A fitted model's guesses for known or invented materials (not simulated directly)

ML-r2SCAN+rVV10 predicts that SrGdS₄ in I-4 has a volume of 24 Å³/atom. ML-r2SCAN predicts that Sc3Cu2Ga7 in R-3m has an interband ε2 (1.25 eV) of 31. ML-r2SCAN+rVV10 and r2SCAN predicts that WSiSe4 in P-3m1 has an electron polaron mass of 0.5 m_e. ML-r2SCAN with spin–orbit coupling gives C₄H₁₂RbNS₅ in Cc a r2SCAN gap with the coupling of 2.7 eV. ML-r2SCAN+U gives Ca₇NdY₄Fe₄O₂₄ in Fm-3m an elastic constant (C11) of 259 GPa. ML-r2SCAN+rVV10 shifted to the HSE06 gap predicts that Rb₂SrI₂Cl₂ in I4/mmm has a refractive index at long wavelengths of 1.7. ML-r2SCAN+rVV10 gives K(110) on MgO(110) (rock salt structure) (remark: this method failed a lab check) a work of adhesion (at most twice the metal's surface energy) of 0.26 J/m². ML-r2SCAN+rVV10 gives KHoSe₂ in Ama2 (T/K = 300) a median lifetime (heat carriers) of 11 ps.